Neural-network predictions for possibly hypothetical materials (not calculations).

Within ML-r2SCAN+SOC, Li₃NbSe₄ in Pmn2₁ is found to have a valence spin splitting of 0.1 meV.
Within ML-DFT-r2SCAN, Y₅Pb₂B₈ in P-3m1 is found to have a plasmonic quality −ε1/ε2 at 633 nm of 0.0.